ML-r2SCAN+rVV10 gives amorphous Te18Se82 (remark: a learned potential made the glass) a density of 4.56 g/cc. ML-DFT-r2SCAN predicts that amorphous Mo63Al27Zn10 (remark: a learned potential made the glass) has a density of 7.95 g/cc. ML-DFT-r2SCAN predicts that amorphous Co80Zr12B8 (remark: a learned potential made the glass) has a density of 8.32 g/cc. ML-r2SCAN+rVV10 gives amorphous (ZrO2)0.52(WO3)0.48 (remark: a learned potential made the glass) a density of 5.64 g/cc. ML-r2SCAN+rVV10 gives amorphous (Bi2O3)0.575(CaO)0.236(SiO2)0.189 (remark: a learned potential made the glass) a density of 7.25 g/cc. ML-DFT-r2SCAN predicts that amorphous Ca31Mg26Zr30B13 (remark: a learned potential made the glass) has a density of 2.92 g/cc. ML-r2SCAN+rVV10 predicts that a-Ta₂₃Ti₄.₈Pb₂.₄O₆₉.₇ (remark: a learned potential made the glass) has a density of 7.18 g/cc. ML-r2SCAN+rVV10 predicts that amorphous In39Sn29Ge18Sr14 oxide (remark: a learned potential made the glass) has a density of 6.01 g/cc. ML-r2SCAN+rVV10 predicts that amorphous (Al2O3)0.587(BaO)0.19(SiO2)0.159(SrO)0.063 (remark: a learned potential made the glass) has a density of 3.41 g/cc. ML-r2SCAN+rVV10 predicts that amorphous P77Ti23 oxide (remark: a learned potential made the glass) has a density of 2.84 g/cc. ML-r2SCAN+rVV10 gives amorphous Si0.54B0.26Mg0.11Zr0.09O0.621N0.759 (remark: a learned potential made the glass) a density of 2.92 g/cc. ML-r2SCAN+rVV10 predicts that amorphous (Al2O3)0.408(HfO2)0.592 (remark: a learned potential made the glass) has a density of 6.36 g/cc. ML-r2SCAN+rVV10 gives amorphous (ZnO)0.695(Ga2O3)0.22(WO3)0.085 (remark: a learned potential made the glass) a density of 5.60 g/cc. ML-DFT-r2SCAN predicts that amorphous Zr60Ta26Mo14 (remark: a learned potential made the glass) has a density of 9.12 g/cc. ML-r2SCAN+rVV10 predicts that amorphous As85Sn11Al4 oxide (remark: a learned potential made the glass) has a density of 4.24 g/cc. ML-r2SCAN+rVV10 predicts that amorphous (Ta2O5)0.84(Bi2O3)0.16 (remark: a learned potential made the glass) has a density of 7.80 g/cc.